Approximate values from a learned model for possibly hypothetical materials.

We ran ML-r2SCAN+rVV10 on P21/c Pt5Se4(001) on P4/nmm LaSF(001) (remark: this method failed a lab check) and found that its work of separation is 0.7 J m-2.
We ran ML-r2SCAN+rVV10 on CuAlSe$_2$ (110) [I-42d] deposited on CuBr (110) [F-43m] (remark: this method failed a lab check) and found that its work of separation is 0.7 J m-2.
We ran ML-r2SCAN+rVV10 on TiRu (110) [Pm-3m] deposited on LaGaO$_3$ (100) [Pnma] (remark: this method failed a lab check) and found that its work of separation is 2.7 J m-2.
We ran ML-r2SCAN+rVV10 on P42/mnm MgF2(100) on P4mm BaTiO3(110) (remark: this method failed a lab check) and found that its work of separation is 1.4 J m-2.
We ran ML-r2SCAN+rVV10 on LaGa$_2$ (0001) [P6/mmm] deposited on CuInSe$_2$ (101) [I-42d] (remark: this method failed a lab check) and found that its work of separation is 2.3 J m-2.
We ran ML-r2SCAN+rVV10 on Fm-3m NaBr(110) on Pnma NdBO3(011) (remark: this method failed a lab check) and found that its work of separation is 0.8 J m-2.
We ran ML-r2SCAN+rVV10 on MgNb$_2$O$_6$ (100) [Pbcn] deposited on GaP (110) [F-43m] (remark: this method failed a lab check) and found that its work of separation is 0.8 J m-2.
When Sc$_2$O$_3$ (100) [Ia-3] deposited on Ti$_3$B$_4$ (001) [Immm] is calculated with ML-r2SCAN+rVV10 (remark: this method failed a lab check), the work of separation is 2.1 J m-2.
When CuScO$_2$ (11-20) [P6$_3$/mmc] deposited on MoTe$_2$ (0001) [P6$_3$/mmc] is calculated with ML-r2SCAN+rVV10 (remark: this method failed a lab check), the work of separation is 0.5 J m-2.
When CaSnO$_3$ (01-12) [R-3] deposited on IrGe (001) [Pnma] is calculated with ML-r2SCAN+rVV10 (remark: this method failed a lab check), the work of separation is 1.5 J m-2.
We ran ML-r2SCAN+rVV10 on Mo$_5$Ge$_3$ (110) [I4/mcm] deposited on MoSi$_2$ (001) [I4/mmm] (remark: this method failed a lab check) and found that its work of separation is 3.8 J m-2.
We ran ML-r2SCAN+rVV10 on Os (0001) [P6$_3$/mmc] deposited on Ca$_4$Bi$_2$O (001) [I4/mmm] (remark: this method failed a lab check) and found that its work of separation is 1.8 J m-2.
When Ba$_3$P$_4$ (110) [Fdd2] deposited on CaO (100) [Fm-3m] is calculated with ML-r2SCAN+rVV10 (remark: this method failed a lab check), the work of separation is 0.4 J m-2.
We ran ML-r2SCAN+rVV10 on InGaAs$_2$ (100) [P-4m2] [zincblende (110)] deposited on Bi$_{12}$GeO$_{20}$ (110) [I23] (remark: this method failed a lab check) and found that its work of separation is 0.6 J m-2.
When LiBr (100) [Fm-3m] deposited on BeSe (111)A [F-43m] is calculated with ML-r2SCAN+rVV10 (remark: this method failed a lab check), the work of separation is 0.6 J m-2.
We ran ML-r2SCAN+rVV10 on I41/amd Sn(100) on P213 PtAl(110) (remark: this method failed a lab check) and found that its work of separation is 2.1 J m-2.
When Au (111) [Fm-3m] deposited on FePt (001) [P4/mmm] is calculated with ML-r2SCAN+rVV10 (remark: this method failed a lab check), the work of separation is 3.6 J m-2.
We ran ML-r2SCAN+rVV10 on MgAs$_4$ (100) [P4$_1$2$_1$2] deposited on Bi$_2$GeO$_5$ (110) [Cmc2$_1$] (remark: this method failed a lab check) and found that its work of separation is 0.8 J m-2.
When CdSe (10-10) [P6$_3$mc] deposited on BeO$_2$H$_2$ (001) [P2$_1$2$_1$2$_1$] is calculated with ML-r2SCAN+rVV10 (remark: this method failed a lab check), the work of separation is 0.4 J m-2.
When Nb$_3$Si$_2$ (100) [P4/mbm] deposited on Dy$_2$O$_3$ (110) [Ia-3] is calculated with ML-r2SCAN+rVV10 (remark: this method failed a lab check), the work of separation is 2.0 J m-2.
We ran ML-r2SCAN+rVV10 on TbZn (110) [Pm-3m] deposited on TiN (100) [Fm-3m] (remark: this method failed a lab check) and found that its work of separation is 1.8 J m-2.
When InTe (100) [Fm-3m] deposited on LaInO$_3$ (100) [Pnma] is calculated with ML-r2SCAN+rVV10 (remark: this method failed a lab check), the work of separation is 0.7 J m-2.
We ran ML-r2SCAN+rVV10 on C2/c SrSiO3(10-1) on R-3m RbHoO2(10-14) (remark: this method failed a lab check) and found that its work of separation is 0.7 J m-2.
When LaPd$_3$ (110) [Pm-3m] deposited on LaAlO$_3$ (110) [Pm-3m] is calculated with ML-r2SCAN+rVV10 (remark: this method failed a lab check), the work of separation is 1.8 J m-2.